Surrogate-model predictions

| crystal | functional | remark | work of separation W$_{sep}$ [J/m²] |
|---|---|---|---|
| I$\bar{4}$2d ZnSnP$_2$ (110) with a P2$_1$/m MoTe$_2$ (001) overlayer | ML-estimated r2SCAN+rVV10 | this method failed a lab check: work of separation | 0.27 |
| P6$_3$/mmc AuSn (10$\bar{1}$0) with an Aem2 Ta$_3$S$_2$ (010) overlayer | ML-estimated r2SCAN+rVV10 | - | 0.49 |
| P4/mmm NbRu (110) with a P$\bar{3}$1m Ta$_2$N (11$\bar{2}$$\bar{1}$) overlayer | ML-estimated r2SCAN+rVV10 | - | 4.46 |
| I4/mmm Pr$_2$O$_2$Te (103) with a Pm$\bar{3}$m RuAl (100) overlayer | ML-estimated r2SCAN+rVV10 | this method failed a lab check: work of separation | 2.55 |
| Im-3m Fe(110) on P42/nmc HfO2(100) | ML-estimated r2SCAN+rVV10 | this method failed a lab check: work of separation | 1.57 |
| I$\bar{4}$2d CuInSe$_2$ (110) with a Fm$\bar{3}$m Th (100) overlayer | ML-estimated r2SCAN+rVV10 | this method failed a lab check: work of separation | 2.23 |
| Ti(0001) on TiO2-ended BaTiO3(001) (cubic perovskite structure) | ML-estimated r2SCAN+rVV10 | this method failed a lab check: a work of adhesion's change between two substrates | 3.52 |
| P21/c LaVO4(010) on R-3m MgAl2Se4(0001) | ML-estimated r2SCAN+rVV10 | - | 0.23 |
| Rh(001) on MgCO3(10−14) (calcite structure) | ML-estimated r2SCAN+rVV10 | this method failed a lab check: a work of adhesion's change between two substrates | 0.71 |
| I41/a BaAu2O4(110) on P21 Te2O5(001) | ML-estimated r2SCAN+rVV10 | - | 1.13 |
| P6$_3$/mmc Tb (0001) with an I4/mcm Cr$_5$B$_3$ (112) overlayer | ML-estimated r2SCAN+rVV10 | - | 4.09 |
| P6/mmm ZrB2(10-11) on R-3m Bi2Te3(0001) | ML-estimated r2SCAN+rVV10 | this method failed a lab check: work of separation | 1.03 |